Estimates, from a fitted model

Columns: ML-estimated direct band gap [eV]; ML-estimated formation enthalpy [eV/atom]; ML-estimated highest phonon frequency [THz]; ML-estimated fundamental gap [eV]; ML-estimated average volume per atom [Å³]
Ca2Pr2Zn2O7 = 4.70 -3.0 19 4.14 13.61
K4LaCoO5 = 2.55 -2.0 19 1.56 18.43
Ag3NbS4 = 2.91 -0.52 12 2.44 25.1
dichlorine trioxide = 4.25 0.01 31 3.66 17.39
SrTmAgSe3 = 2.44 -1.7 5.6 2.18 25.0
Ge0.91Sn0.09 (Fd-3m) = 0.56 0.00 8.8 0.48 23.6
hexagonal MoCl0.01S1.99 (P6_3/mmc) = 1.86 -1.0 14 1.85 17.72
As0.93Bi0.07In (F-43m) = 0.44 -0.26 6.6 0.29 28.4
triclinic OsGe4P4 (P1) = 1.64 -0.31 12 1.43 17.80
K2HfCl6 = 5.35 -2.3 9.9 5.06 27.8
Cs2AgBiCl5.1I0.9 = 3.11 -1.4 7.7 2.57 33.4
Ag3SbTe3 = 0.87 -0.12 5.2 1.04 27.7
RbBaAsS4 = 3.04 -1.2 13 2.93 28.8
Rb2Mg3S4 = 4.47 -1.6 12 4.33 25.4
cubic K2AgBiBr5.36I0.64 (Fm-3m) = 2.67 -1.2 5.6 2.21 34.8
Na5AgS8 = 2.47 -0.79 13 2.13 22.9